Approximate values from a learned model for real and hypothetical materials

When 61SiO₂–39HfO₂ glass (mol%) is calculated with ML-DFT (r2SCAN) (remark: a learned potential made the glass), the low-frequency dielectric constant is 7.45. We ran ML-DFT (r2SCAN) on 87TiO₂–13SiO₂ glass (mol%) (remark: a learned potential made the glass) and found that its low-frequency dielectric constant is 24.3.